Surrogate-model predictions

| Formula | Method | Work of separation (WoS) [J/m^2] |
|---|---|---|
| R-3m RbTbSe2(10-14) on Fd-3m Si(100) | estimated r²SCAN+rVV10 | 0.87 |